Estimated by a model fitted to DFT

{"formula": "PdTe(0001) [P63/mmc]/BaO2(110) [I4/mmm]", "xc": "estimated r2SCAN+rVV10", "remark": "this method failed a lab check: work of separation", "separation work [J m⁻²]": 0.62}
{"formula": "Ru(0001) [P63/mmc]/LuMg(110) [Pm-3m]", "xc": "estimated r2SCAN+rVV10", "separation work [J m⁻²]": 3.86}
{"formula": "IrSi(101) [Pnma]/BaS(100) [Fm-3m]", "xc": "estimated r2SCAN+rVV10", "remark": "this method failed a lab check: work of separation", "separation work [J m⁻²]": 0.75}
{"formula": "Cu(100) [Fm-3m]/Li2CeP2(0001) [P-3m1]", "xc": "estimated r2SCAN+rVV10", "remark": "this method failed a lab check: work of separation", "separation work [J m⁻²]": 1.36}
{"formula": "ThP(100) [Fm-3m]/Sc2O2S(0001) [P63/mmc]", "xc": "estimated r2SCAN+rVV10", "remark": "this method failed a lab check: work of separation", "separation work [J m⁻²]": 0.85}
{"formula": "Ga(010) on Sn-ended Ti2SnC(0001) (211 MAX structure)", "xc": "estimated r2SCAN+rVV10", "remark": "this method has passed no lab check, and failed one on pairs that react", "ideal work of separation (W_sep) [J m⁻²]": 1.72}
{"formula": "Hf2Te(001) [C2/m]/TaNi2(110) [I4/mmm]", "xc": "estimated r2SCAN+rVV10", "separation work [J m⁻²]": 2.1}
{"formula": "Fm-3m NdSb(100) on Fm-3m PbTe(110)", "xc": "estimated r2SCAN+rVV10", "remark": "this method failed a lab check: work of separation", "separation work [J m⁻²]": 0.65}
{"formula": "HfS2(0001) [P-3m1]/ZnPdF6(0001) [R-3]", "xc": "estimated r2SCAN+rVV10", "separation work [J m⁻²]": 0.29}
{"formula": "MoS2(0001) [P63/mmc]/CuInS2(101) [I-42d]", "xc": "estimated r2SCAN+rVV10", "separation work [J m⁻²]": 0.27}
{"formula": "P42/mnm IrO2(100) on Fd-3m LaRu2(100)", "xc": "estimated r2SCAN+rVV10", "separation work [J m⁻²]": 4.42}
{"formula": "ScAl3(100) [Pm-3m]/Ba3V2O8(0001) [R-3m]", "xc": "estimated r2SCAN+rVV10", "remark": "this method failed a lab check: work of separation", "separation work [J m⁻²]": 0.55}